Q: What does ML-DFT-HSE06 give for a Se antisite on the Sb site (Se_Sb) in CdSb2Se2S2 in C2/m (remark: further charges may be stable)?
A: The transition level above valence band (+1/0) is 0.67 eV.

Q: What does ML-r2SCAN with HSE06 band edges give for Zr on the Bi site (Zr_Bi) in Bi2Ge3O9 in P6_3/m (remark: further charges may be stable)?
A: The transition level above valence band (+1/0) is 3.42 eV.

Q: What does ML-DD-RSH-CAM give for the Sn self-interstitial (Sn_i) in KTP-type KSnO(AsO4) (remark: further charges may be stable)?
A: The transition level above valence band (+1/0) is 5.83 eV.

Q: What does ML-DFT-HSE06 give for O vacancy in BaAl2O4 in Pnma (remark: further charges may be stable)?
A: The transition level above valence band (+1/0) is 3.92 eV.

Q: What does ML-DFT-HSE06 give for an O monovacancy (V_O) in Ca7Hf(BO3)6 in R-3 (remark: further charges may be stable)?
A: The transition level above valence band (+1/0) is 3.68 eV.

Task: estimate the ML-DFT-HSE06 result for a Be antisite on the Se site (Be_Se) in MgBe6ZnSe8 (magnesium beryllium zinc selenide) in P-43m (remark: further charges may be stable).
Answer: transition level above valence band (+1/0) 2.17 eV

Q: What does ML-DD-RSH-CAM give for a S monovacancy (V_S) in In2P2S6 in Pc (remark: further charges may be stable)?
A: The transition level above valence band (+1/0) is 0.57 eV.

Q: What does ML-DFT-HSE06 give for vanadium on the Zn site in Mg2ZnSeS2 in Cmc2_1 (remark: further charges may be stable)?
A: The transition level above valence band (+1/0) is 2.01 eV.

Task: estimate the ML-r2SCAN+rVV10 with HSE06 band edges result for the S self-interstitial (S_i) in Cs4Ag2VPS8 in Imm2 (remark: further charges may be stable).
Answer: transition level above valence band (+1/0) 0.26 eV

Q: What does ML-r2SCAN with HSE06 band edges give for O on the P site (O_P) in IrPTe in Pbca (remark: further charges may be stable)?
A: The transition level above valence band (+1/0) is 1.00 eV.

Task: estimate the ML-DFT-HSE06 result for Te on Cd's site in Tl2CdSnTe2S2 in I-42m (remark: further charges may be stable).
Answer: transition level above valence band (+1/0) 0.38 eV

Q: What does ML-r2SCAN with HSE06 band edges give for Tm on the In site (Tm_In) in CuInSiS4 in I-4 (remark: further charges may be stable; 4f levels left out)?
A: The transition level above valence band (+1/0) is 0.11 eV.